Estimates from a network trained on simulations for real and hypothetical materials (not calculations)

an ML model of the study of a defect (r2SCAN, against HSE06's band edges) predicts that a H_{i} center in cubic cadmium monosulfide (CdS) (F-43m) (remark: further charges may be stable) has a defect formation energy E_f (E_F at midgap, most favorable chemical potentials) of 1.17 eV.
ML-r2SCAN with HSE06 band edges predicts that a S_{P} center in monoclinic IrSbP (P21/c) (in the growth that favours it most) (remark: further charges may be stable) has a formation energy for E_F in the middle of the band gap of 0.74 eV.
ML-r2SCAN with HSE06 band edges gives a F_{O} center in tetragonal NbO(AsO4) (P4/n) (in the growth that favours it most) (remark: further charges may be stable) a formation energy for E_F in the middle of the band gap of -0.28 eV.
an ML model of the study of a defect (r2SCAN, against HSE06's band edges) predicts that a Cd_{Er} center in monoclinic barium erbium bismuth oxide Ba2ErBiO6 (C2/m) (remark: further charges may be stable) has a defect formation energy E_f (E_F at midgap, most favorable chemical potentials) of 0.16 eV.
ML-r2SCAN with HSE06 band edges predicts that a H_{i} center in hexagonal ScAlCO (P63mc) (in the growth that favours it most) (remark: further charges may be stable) has a formation energy for E_F in the middle of the band gap of 1.30 eV.
ML-r2SCAN with HSE06 band edges gives a Re_{i} center in triclinic magnesium molybdenum rhenium oxide Mg5Mo4Re2O24 (P1) (in the growth that favours it most) (remark: further charges may be stable) a formation energy for E_F in the middle of the band gap of 4.12 eV.
an ML model of the study of a defect (r2SCAN+rVV10, against HSE06's band edges) gives interstitial H in Cu2HgSiTe3S (Cm) (remark: further charges may be stable) a defect formation energy E_f (E_F at midgap, most favorable chemical potentials) of 1.60 eV.
ML-r2SCAN+rVV10 with HSE06 band edges predicts that an In_{Cd} center in rhombohedral CdAlSbTe (R3m) (in the growth that favours it most) (remark: further charges may be stable) has a formation energy for E_F in the middle of the band gap of 0.35 eV.
ML-r2SCAN with HSE06 band edges gives an O_{S} center in orthorhombic indium(II) sulfide (InS) (Pnnm) (in the growth that favours it most) (remark: further charges may be stable) a formation energy for E_F in the middle of the band gap of 0.68 eV.
ML-r2SCAN with HSE06 band edges predicts that a Vac_{Nb} center in tetragonal yttrium orthoniobate (YNbO4) (I41/amd) (in the growth that favours it most) (remark: further charges may be stable) has a formation energy for E_F in the middle of the band gap of 5.55 eV.
an ML model of the study of a defect (r2SCAN+rVV10, against HSE06's band edges) predicts that a Fe_{Sn} center in tetragonal magnesium indium tin arsenide MgIn2SnAs4 (I-42m) (remark: further charges may be stable) has a defect formation energy E_f (E_F at midgap, most favorable chemical potentials) of 1.70 eV.
ML-r2SCAN+rVV10 with HSE06 band edges gives Na vacancy in Na2ZrSeS2 (C2/m) (in the growth that favours it most) (remark: further charges may be stable) a formation energy for E_F in the middle of the band gap of 0.45 eV.
ML-r2SCAN with HSE06 band edges predicts that interstitial O in SnCl4·5H2O (C2/c) (in the growth that favours it most) (remark: further charges may be stable) has a formation energy for E_F in the middle of the band gap of 1.96 eV.
ML-r2SCAN+rVV10 with HSE06 band edges predicts that a Vac_{S} center in cubic Zn4S3Se (P-43m) (in the growth that favours it most) (remark: further charges may be stable) has a formation energy for E_F in the middle of the band gap of 2.07 eV.
ML-r2SCAN with HSE06 band edges gives O vacancy in BaGa2O4 (Fd-3m) (in the growth that favours it most) (remark: further charges may be stable) a formation energy for E_F in the middle of the band gap of -0.49 eV.
ML-r2SCAN with HSE06 band edges gives a Hg_{As} center in orthorhombic Na8As2Te (Immm) (in the growth that favours it most) (remark: further charges may be stable) a formation energy for E_F in the middle of the band gap of 0.83 eV.